Approximate values from a learned model for possibly hypothetical materials (not calculations):

With ML-r2SCAN meta-GGA, we obtain for InAgSrO$_2$ (I$\bar{4}$m2) an ε$_2$ at 1.5 eV excluding the intraband (Drude) term of 3.1.
With ML-r2SCAN meta-GGA, we obtain for Ni$_{10}$Hf$_7$ (Cmce) an ε$_2$ at 1.5 eV excluding the intraband (Drude) term of 27.
Calculations on Ni$_{12}$FeInTa$_2$ (P4/mmm) with ML-r2SCAN meta-GGA yield an ε$_2$ at 1.5 eV excluding the intraband (Drude) term of 53.
Calculations on La2HgNi4Ga3 (P-4m2) with ML-r2SCAN meta-GGA yield an ε$_2$ at 1.5 eV excluding the intraband (Drude) term of 20.
With ML-r2SCAN meta-GGA, we obtain for Sn$_2$Ga$_2$Mg (P$\bar{3}$m1) an ε$_2$ at 1.5 eV excluding the intraband (Drude) term of 44.
With ML-r2SCAN meta-GGA, we obtain for NaPt$_2$Sc$_2$ (P4/mbm) an ε$_2$ at 1.5 eV excluding the intraband (Drude) term of 19.
With ML-r2SCAN meta-GGA, we obtain for InHf$_8$P$_3$Se$_4$ (R$\bar{3}$m) an ε$_2$ at 1.5 eV excluding the intraband (Drude) term of 20.
With ML-r2SCAN meta-GGA, we obtain for hexagonal Ni3ErB2 (P6/mmm, hexagonal) an ε$_2$ at 1.5 eV excluding the intraband (Drude) term of 20.